The ML-estimated polycrystalline Poisson's ratio of Ti₄C at room temperature is 0.21.
The ML-estimated forbidden gap of K₀.₉₅Na₀.₀₅YSe₂ (R-3m, no. 166) at room temperature is 3.45 electron volts.
The ML-estimated formation enthalpy of CsIF₄ [I4/mcm, no. 140] at room temperature is -2.1 eV per atom.
The ML-estimated atomic volume of Ta₅Ni₃ at room temperature is 15.4 Å^3.
The ML-estimated forbidden gap of Sr0.75Ba0.25AlSiH at room temperature is 0.77 electron volts.
The ML-estimated formation enthalpy of YSbO4 at room temperature is -2.7 eV per atom.
The ML-estimated forbidden gap of C₄₀O₄₂ (C2/c, no. 15) at room temperature is 9.10 electron volts.
The ML-estimated forbidden gap of Ba₂MoO₆Ti at room temperature is 0.28 electron volts.